Estimates, from a fitted model

For each compound: ML-estimated highest phonon frequency [cm-1]; ML-estimated ΔH_f [eV atom⁻¹]; ML-estimated θ_D [K]; ML-estimated bulk modulus [gigapascals]
Ba2Cl2O2Pt, 460 -2.33 238 63
Au2Cs3I9, 190 -0.81 96.9 12
NaAsH8O7, 2900 -1.24 378 26
LiSe2, 310 -0.66 247 33
Ni2O5W [C2/m, #12], 880 -1.75 456 160
EuAl2As2, 390 -0.90 305 58
ZrNCl0.3Br0.7, 660 -1.96 272 41
CdSeO4, 900 -1.09 308 63
K2S0.99Mo0.01O4, 1200 -2.11 323 29
FeLiTe2, 290 -0.51 186 29
AsLuMnO, 450 -2.00 268 80
As2Li, 350 -0.37 287 34
Bi2CdSe4, 180 -0.41 171 46
Ca2ZnP0.2N1.8, 690 -0.84 454 80
F6Na2Re, 640 -2.65 287 37
B2BaO6Pt [R-3, #148], 1200 -2.26 358 90
Fe0.4V1.6Cu3, 300 0.05 374 150
Mn0.9BAu0.1, 800 -0.36 677 210
AgCS, 1500 0.18 208 39
Si0.946Sn0.054, 520 -0.02 555 90
Cs2H6Te [Fm-3m, #225], 1900 -0.33 128 9
MgO6SiSr3, 890 -3.29 475 110
Pr2TiO5, 780 -3.65 424 120
BaNiVO4F, 910 -2.63 376 77
BaIMgP, 320 -1.43 230 34
CaCe4Cu3O18Ru4, 690 -2.20 423 170
Cu2NiSiTe4, 350 -0.20 214 56
Gd2MnFeO6, 650 -2.89 427 170
Cs0.83Fe1.204Cu0.516Se2, 290 -0.76 170 23
Br4K2Sn, 160 -1.49 144 13
ClO3, 1300 -0.12 206 10
AuN2Na, 1300 0.16 223 37